ML estimates for materials that may not exist (not calculations).

Within ML-r2SCAN + spin-orbit coupling, triclinic Ba<sub>3</sub>H<sub>4</sub>ON<sub>2</sub>S (space group #2) is found to have an electronic band gap at the r2SCAN+SOC level of 3.29 eV.